compound, functional, remark, mass per unit volume [g cm⁻³]
amorphous As28S46Te26, ML-r2SCAN+rVV10, a learned potential made the glass, 3.95
a-Al0.64Ga0.36O1.5, ML-r2SCAN+rVV10, a learned potential made the glass, 3.94
a-Al0.66B0.34OxNy (N/(N+O) = 0.5), ML-r2SCAN+rVV10, a learned potential made the glass, 2.80
amorphous Al79Hf12Zr5Pd4 oxide, ML-r2SCAN+rVV10, a learned potential made the glass, 4.49
amorphous Mo93Zr7 oxide, ML-r2SCAN+rVV10, a learned potential made the glass, 4.61
a-Zn0.82Mg0.16In0.02O1.01, ML-r2SCAN+rVV10, a learned potential made the glass, 5.13
a-As23In10Se28Te39, ML-r2SCAN+rVV10, a learned potential made the glass, 5.27
a-Ge11Si18Sn27Te44, ML-r2SCAN+rVV10, a learned potential made the glass, 5.28
a-Al0.8Hf0.2OxNy (N/(N+O) = 0.48), ML-r2SCAN+rVV10, a learned potential made the glass, 4.87
amorphous Ge63Se28Te9, ML-r2SCAN+rVV10, a learned potential made the glass, 5.05
Co4Ni83Ta13 amorphous alloy, ML-r²SCAN, a learned potential made the glass, 10.78
amorphous Hf47Zr34Ti19 oxide, ML-r2SCAN+rVV10, a learned potential made the glass, 7.14